ML-r2SCAN gives Ba2Si3O8 in P21 a Debye temperature of the mean phonon frequency of 867 K.
ML-r2SCAN+rVV10 gives Bi3AsO6 in R-3m a Debye temperature of the mean phonon frequency of 534 K.
ML-r2SCAN gives Ba12Y8Zr4O33 in P4/mmm a Debye temperature of the mean phonon frequency of 499 K.
ML-r2SCAN predicts that MgTiHfO5 in Cc has a Debye temperature of the mean phonon frequency of 722 K.